| Compound | Space group | System | Theory | Remark | Trap level E$_t$ − E$_v$ (0/-) [eV] |
|---|---|---|---|---|---|
| C$_6$H$_6$KNaO$_7$ | #2 | nitrogen substitutional on oxygen | ML-r2SCAN with HSE06 band edges | further charges may be stable | 3.63 |